A fitted model's guesses for real and hypothetical materials (not first-principles results)

ML-r2SCAN with HSE06 band edges run on HgP2 (No. 33), substitutional Ir on the P site (Ir_{P}), in the growth that favours it most (remark: further charges may be stable) finished: formation energy with Fermi level in mid gap = 2.78 eV
ML-r2SCAN with HSE06 band edges run on CeO2 (Pca21), O vacancy, in the growth that favours it most (remark: further charges may be stable) finished: formation energy with Fermi level in mid gap = -1.14 eV
ML-r2SCAN+rVV10 with HSE06 band edges run on Ga2InSb3 (No. 9), substitutional Sn on the Sb site (Sn_{Sb}), in the growth that favours it most (remark: further charges may be stable) finished: formation energy with Fermi level in mid gap = 0.20 eV
ML-r2SCAN+rVV10 with HSE06 band edges run on Ag2AlBiS4 (No. 31), Ag-on-Al antisite (Ag_{Al}), in the growth that favours it most (remark: further charges may be stable) finished: formation energy with Fermi level in mid gap = 0.60 eV
ML-r2SCAN with HSE06 band edges run on GaO12SbTi4 (No. 71), substitutional Co on the Sb site (Co_{Sb}), in the growth that favours it most (remark: further charges may be stable) finished: formation energy with Fermi level in mid gap = 1.33 eV
ML-r2SCAN with HSE06 band edges run on Cu2GeHgS4 (No. 82), Cu-on-Hg antisite (Cu_{Hg}), in the growth that favours it most (remark: further charges may be stable) finished: formation energy with Fermi level in mid gap = 0.19 eV
an ML model of the study of a defect (r2SCAN+rVV10, against HSE06's band edges) run on Sr2CdSeTe2 (Cmc21), As on Se's site (remark: further charges may be stable) finished: defect's formation energy in mid-gap, under the growth that favours it = 0.74 eV
ML-r2SCAN with HSE06 band edges run on ordered Mg0.5Hg0.25Zn0.25S (No. 121), Mg-site vacancy (V_{Mg}), in the growth that favours it most (remark: further charges may be stable) finished: formation energy with Fermi level in mid gap = 2.00 eV
ML-r2SCAN+rVV10 with HSE06 band edges run on Bi2Mg2Sr (No. 164), substitutional Tm on the Bi site (Tm_{Bi}), in the growth that favours it most (remark: further charges may be stable) finished: formation energy with Fermi level in mid gap = 2.78 eV
ML-r2SCAN+rVV10 with HSE06 band edges run on Ag2In2O3S (No. 5), In-on-Ag antisite (In_{Ag}), in the growth that favours it most (remark: further charges may be stable) finished: formation energy with Fermi level in mid gap = 0.55 eV
an ML model of the study of a defect (r2SCAN, against HSE06's band edges) run on Ba3Si2Te6 (No. 167), H at an interstitial site (H_{i}) (remark: further charges may be stable) finished: defect's formation energy in mid-gap, under the growth that favours it = 1.55 eV
ML-r2SCAN with HSE06 band edges run on Ga4O8Ti (No. 12), substitutional S on the Ti site (S_{Ti}), in the growth that favours it most (remark: further charges may be stable) finished: formation energy with Fermi level in mid gap = 0.82 eV
ML-r2SCAN with HSE06 band edges run on FeK3Mo2O9 (No. 63), K-site vacancy (V_{K}), in the growth that favours it most (remark: further charges may be stable) finished: formation energy with Fermi level in mid gap = 0.97 eV
ML-r2SCAN+rVV10 with HSE06 band edges run on HfS2 (No. 164), substitutional Al on the Hf site (Al_{Hf}), in the growth that favours it most (remark: further charges may be stable) finished: formation energy with Fermi level in mid gap = 0.77 eV
ML-r2SCAN with HSE06 band edges run on Ag3GeO5Sc (No. 9), Ge-on-Sc antisite (Ge_{Sc}), in the growth that favours it most (remark: further charges may be stable) finished: formation energy with Fermi level in mid gap = 0.42 eV
an ML model of the study of a defect (r2SCAN, against HSE06's band edges) run on ordered BeGeAs1.5P0.5 (No. 5), substitutional Mn on the Ge site (Mn_{Ge}) (remark: further charges may be stable) finished: defect's formation energy in mid-gap, under the growth that favours it = 0.97 eV
ML-r2SCAN with HSE06 band edges run on K2Mg2Si2O7 (P-31m), O vacancy, in the growth that favours it most (remark: further charges may be stable) finished: formation energy with Fermi level in mid gap = 1.63 eV
ML-r2SCAN+rVV10 with HSE06 band edges run on AlSbSe4Sn (No. 82), Sb-on-Sn antisite (Sb_{Sn}), in the growth that favours it most (remark: further charges may be stable) finished: formation energy with Fermi level in mid gap = 0.42 eV
ML-r2SCAN with HSE06 band edges run on ordered Ga0.75In0.25P (No. 121), In-on-Ga antisite (In_{Ga}), in the growth that favours it most (remark: further charges may be stable) finished: formation energy with Fermi level in mid gap = 0.06 eV
ML-r2SCAN+rVV10 with HSE06 band edges run on Mo2O8Zr (No. 12), substitutional Cr on the Zr site (Cr_{Zr}), in the growth that favours it most (remark: further charges may be stable) finished: formation energy with Fermi level in mid gap = 0.80 eV
ML-r2SCAN with HSE06 band edges run on Bi4O12SrZn (No. 11), Sr-on-Zn antisite (Sr_{Zn}), in the growth that favours it most (remark: further charges may be stable) finished: formation energy with Fermi level in mid gap = 1.44 eV
ML-r2SCAN with HSE06 band edges run on As2Cd2Mg (No. 73), Cd-on-Mg antisite (Cd_{Mg}), in the growth that favours it most (remark: further charges may be stable) finished: formation energy with Fermi level in mid gap = 0.08 eV
ML-r2SCAN+rVV10 with HSE06 band edges run on BeHgTe2 (No. 122), F at an interstitial site (F_{i}), in the growth that favours it most (remark: further charges may be stable) finished: formation energy with Fermi level in mid gap = 1.47 eV
ML-r2SCAN+rVV10 with HSE06 band edges run on CdMg2Te3 (No. 9), Cd-on-Te antisite (Cd_{Te}), in the growth that favours it most (remark: further charges may be stable) finished: formation energy with Fermi level in mid gap = 2.69 eV
an ML model of the study of a defect (r2SCAN+rVV10, against HSE06's band edges) run on Cu2MgSnTe4 (No. 121), W at an interstitial site (W_{i}) (remark: further charges may be stable) finished: defect's formation energy in mid-gap, under the growth that favours it = 3.91 eV
ML-r2SCAN with HSE06 band edges run on KNb3O8 (No. 63), substitutional Ta on the Nb site (Ta_{Nb}), in the growth that favours it most (remark: further charges may be stable) finished: formation energy with Fermi level in mid gap = -0.48 eV
ML-r2SCAN with HSE06 band edges run on Ra3Ga2P4 (C2/c), Co on Ga's site, in the growth that favours it most (remark: further charges may be stable) finished: formation energy with Fermi level in mid gap = 0.86 eV
ML-r2SCAN with HSE06 band edges run on AsAuGe (No. 5), substitutional Se on the As site (Se_{As}), in the growth that favours it most (remark: further charges may be stable) finished: formation energy with Fermi level in mid gap = 0.38 eV
ML-r2SCAN with HSE06 band edges run on ordered In1.5Ga0.5O3 (No. 148), substitutional N on the O site (N_{O}), in the growth that favours it most (remark: further charges may be stable) finished: formation energy with Fermi level in mid gap = 2.89 eV
an ML model of the study of a defect (r2SCAN, against HSE06's band edges, with one trapped carrier's self-interaction removed) run on orthorhombic Bi2O5Si (No. 36), substitutional P on the Si site (P_{Si}) (remark: further charges may be stable) finished: defect's formation energy in mid-gap, under the growth that favours it = -0.17 eV
an ML model of the study of a defect (r2SCAN, against HSE06's band edges, with one trapped carrier's self-interaction removed) run on I3LiPb3Se4Si (No. 173), substitutional Cl on the Se site (Cl_{Se}) (remark: further charges may be stable) finished: defect's formation energy in mid-gap, under the growth that favours it = 0.60 eV
an ML model of the study of a defect (r2SCAN, against HSE06's band edges) run on BiLaO3 (No. 161), substitutional Pb on the La site (Pb_{La}) (remark: further charges may be stable) finished: defect's formation energy in mid-gap, under the growth that favours it = -0.05 eV